Machine-learning estimates, not calculations

| Compound | Method | Remark | W_sep [J/m²] |
|---|---|---|---|
| trigonal ZrTe2(0001)/tetragonal BaTe2(112) interface | ML-predicted r²SCAN+rVV10 | this method failed a lab check: work of separation | 0.4 |
| tetragonal Hf3Si2(110)/tetragonal CuAl2(211) interface | ML-predicted r²SCAN+rVV10 | - | 3.7 |
| hexagonal SrAgP(10-10)/trigonal CaMg2As2(10-11) interface | ML-predicted r²SCAN+rVV10 | - | 0.9 |
| Ce(001) on Ta2O5(110) (B-type pentoxide structure) | ML-predicted r²SCAN+rVV10 | this method failed a lab check: a work of adhesion's change between two substrates | 2.3 |
| rhombohedral PdCoO2(01-12)/orthorhombic BeSiN2(010) interface | ML-predicted r²SCAN+rVV10 | this method failed a lab check: work of separation | 1.6 |
| chalcopyrite AgGaTe2(110)/orthorhombic FeSe2(010) interface | ML-predicted r²SCAN+rVV10 | - | 0.4 |
| Fm-3m PtIn2(111) on Fm-3m Co2MnSi(110) | ML-predicted r²SCAN+rVV10 | - | 2.2 |
| Na(110) in contact with Al-ended Ti2AlN(0001) | ML-predicted r²SCAN+rVV10 | this method has passed no lab check, and failed one on pairs that react | 0.9 |